an ML model of a dielectric-dependent hybrid + SOC gives the interface of LaSc0.5In0.5O3 with LaSc0.75Lu0.25O3, (001) orientation, at the in-plane lattice constant of SrTiO3 (remark: this method failed a lab check) a valence band step from LaSc0.75Lu0.25O3 to LaSc0.5In0.5O3 of -0.3 eV.

an ML model of a dielectric-dependent hybrid + SOC predicts that β-Al0.25In0.5Ga1.25O3/β-Al1.25In0.5Ga0.25O3 on β-Ga2O3(−201) (remark: this method failed a lab check) has a valence band step from β-Al1.25In0.5Ga0.25O3 to β-Al0.25In0.5Ga1.25O3 of 0.3 eV.

an ML model of a dielectric-dependent hybrid + SOC predicts that the interface of AgNbO3 with BiAl0.25Sc0.75O3, (001) orientation, at the in-plane lattice constant of NaNbO3 (remark: this method failed a lab check) has a valence band step from BiAl0.25Sc0.75O3 to AgNbO3 of 0.0 eV.

an ML model of a dielectric-dependent hybrid + SOC predicts that the interface of BiLuO3 with CaSnO3, (001) orientation, at the in-plane lattice constant of Ca0.5Pb0.5HfO3 (remark: this method failed a lab check) has a valence band step from CaSnO3 to BiLuO3 of 1.7 eV.

an ML model of a dielectric-dependent hybrid + SOC predicts that the interface of SrSn0.75Ti0.25O3 with PbHfO3, (001) orientation, at the in-plane lattice constant of NdScO3 (remark: this method failed a lab check) has a valence band step from PbHfO3 to SrSn0.75Ti0.25O3 of -1.2 eV.

an ML model of a dielectric-dependent hybrid + SOC gives the interface of La0.5Bi0.5Al0.5Lu0.5O3 with SrHfO3, (001) orientation, at the in-plane lattice constant of Sr0.5Pb0.5TiO3 (remark: this method failed a lab check) a valence band step from SrHfO3 to La0.5Bi0.5Al0.5Lu0.5O3 of 1.1 eV.

an ML model of a dielectric-dependent hybrid + SOC gives the interface of K0.5Na0.5Ta0.5Nb0.5O3 with PbZrO3, (001) orientation, at the in-plane lattice constant of LaScO3 (remark: this method failed a lab check) a valence band step from PbZrO3 to K0.5Na0.5Ta0.5Nb0.5O3 of -0.7 eV.

an ML model of a dielectric-dependent hybrid + SOC gives the interface of PbZr0.75Ti0.25O3 with KNbO3, (001) orientation, at the in-plane lattice constant of SrSnO3 (remark: this method failed a lab check) a valence band step from KNbO3 to PbZr0.75Ti0.25O3 of 0.7 eV.

an ML model of a dielectric-dependent hybrid + SOC gives the interface of β-Al0.25In0.25Ga1.5O3 with β-(Al0.25Ga0.75)2O3, (010) orientation, at the in-plane lattice constant of β-Al0.75In0.5Ga0.75O3 (remark: this method failed a lab check) a valence band step from β-Al0.5Ga1.5O3 to β-Al0.25In0.25Ga1.5O3 of -0.1 eV.

an ML model of a dielectric-dependent hybrid + SOC predicts that the interface of SrTiO3 with K0.5Ag0.5SbO3, (001) orientation, at the in-plane lattice constant of NdYO3 (remark: this method failed a lab check) has a valence band step from K0.5Ag0.5SbO3 to SrTiO3 of 0.0 eV.

an ML model of a dielectric-dependent hybrid + SOC predicts that the interface of LaGaO3 with LaGa0.5Sc0.5O3, (001) orientation, at the in-plane lattice constant of La0.5Bi0.5Al0.5Sc0.5O3 (remark: this method failed a lab check) has a valence band step from LaGa0.5Sc0.5O3 to LaGaO3 of 0.0 eV.

an ML model of a dielectric-dependent hybrid + SOC gives the interface of CaZrO3 with AgNbO3, (001) orientation, at the in-plane lattice constant of LaAl0.75Ga0.25O3 (remark: this method failed a lab check) a valence band step from AgNbO3 to CaZrO3 of -1.4 eV.

an ML model of a dielectric-dependent hybrid + SOC predicts that the interface of β-(Al0.75In0.25)2O3 with β-AlGaO3, (001) orientation, at the in-plane lattice constant of β-AlIn0.25Ga0.75O3 (remark: this method failed a lab check) has a valence band step from β-AlGaO3 to β-Al1.5In0.5O3 of -0.1 eV.

an ML model of a dielectric-dependent hybrid + SOC predicts that the interface of PbHf0.75Ti0.25O3 with KNbO3, (001) orientation, at the in-plane lattice constant of Ba0.5Pb0.5TiO3 (remark: this method failed a lab check) has a valence band step from KNbO3 to PbHf0.75Ti0.25O3 of 0.9 eV.

an ML model of a dielectric-dependent hybrid + SOC gives the interface of LaAl0.25Sc0.75O3 with BiIn0.5Y0.5O3, (001) orientation, at the in-plane lattice constant of CaZrO3 (remark: this method failed a lab check) a valence band step from BiIn0.5Y0.5O3 to LaAl0.25Sc0.75O3 of -1.0 eV.

an ML model of a dielectric-dependent hybrid + SOC predicts that the interface of KTaO3 with La0.5Y0.5Ga0.5Sc0.5O3, (001) orientation, at the in-plane lattice constant of Ba0.5Sr0.5TiO3 (remark: this method failed a lab check) has a valence band step from La0.5Y0.5Ga0.5Sc0.5O3 to KTaO3 of -0.1 eV.